Estimates, from a fitted model

compound | ML-estimated volume per atom [Å³]
Na₂BaMnRu₂O₈: 12.51
KTlV₂O₆: 16.92
ScSi2Ni10: 11.50
KCoH₄Cl₃O₂: 15.13
Cs₂Zn₂Te₃O₁₂ (space group P2₁3, no. 198): 15.76
HgN₄O₆F₂: 14.16
SrSbI₂Br₂F₇: 23.3
TbCo₃P: 13.70